At the ML-r²SCAN+rVV10 level, amorphous Co72Zr28 oxide (remark: a learned potential made the glass) shows a Young's modulus of 116 GPa.
At the ML-r²SCAN+rVV10 level, amorphous B62Si27Ca11 oxide (remark: a learned potential made the glass) shows a Young's modulus of 43.1 GPa.
According to ML-r²SCAN+rVV10, As24Ge32In15Se29 glass (remark: a learned potential made the glass) has a Young's modulus of 40.9 GPa.
At the ML-r²SCAN+rVV10 level, amorphous B80Si12N8 at 2.705 g/cm³ (remark: a learned potential made the glass) shows a Young's modulus of 340 GPa.